Predictions of a model fitted to DFT for known or invented materials

crystal & theory & remark & barrier height ΦBn [eV] \\
\hline
RuO2(100)/ZnPdF6(0001) Schottky contact & ML-r²SCAN+rVV10 with HSE06 band edges & this method failed a lab check & 0.69 \\